ML-r2SCAN+rVV10 predicts that CdW2Se4(0001) (P-3m1) has an ionization potential of 4.97 eV.
ML-HSE06 + spin-orbit coupling gives the junction between InGaAs (In fraction 0.75) and In0.1875Al0.5Ga0.3125As, coherently strained to (001)-oriented InP (remark: this method failed a lab check) an electron barrier from the first layer into the second of 0.72 eV.
ML-r2SCAN meta-GGA predicts that the (01-12) surface of Mg3SeTe2 (P-3m1) has an ionization potential of 4.93 eV.
ML-r2SCAN meta-GGA gives DySi2P2 (I4/mmm) a bulk modulus of 90 GPa.
ML-r2SCAN meta-GGA predicts that the AgCa/a-Al2O3 interface (remark: a learned potential made the glass; this method failed a lab check) has an effective work function of 3.31 eV.
ML-r2SCAN with HSE06's shift gives a-Al–Hf–Se (12 at.% Al, 5 at.% Hf and 83 at.% Se) (remark: a learned potential made the glass; this method failed a lab check) an estimated Tauc gap of 1.46 eV.
ML-r2SCAN with HSE06 band edges gives the point defect V(Ca) in Ca4Sn9Te13 (I4/m) (remark: further charges may be stable) a transition level above valence band (+1/0) of 0.01 eV.
ML-r2SCAN+rVV10 with HSE06 band edges gives Fm-3m HfN(100) on I-42d CuAlSe2(110) (remark: this method failed a lab check) an electron barrier of 0.92 eV.